# A fitted model's guesses (not calculations)

ML-r2SCAN predicts that Nb<sub>3</sub>W<sub>2</sub>Cr<sub>2</sub> in R-3m has an Im ε<sub>inter</sub> at ħω = 0.75 eV of 63. ML-r2SCAN gives Nb<sub>2</sub>RuAu in I4/mmm an Im ε<sub>inter</sub> at ħω = 0.75 eV of 38.2.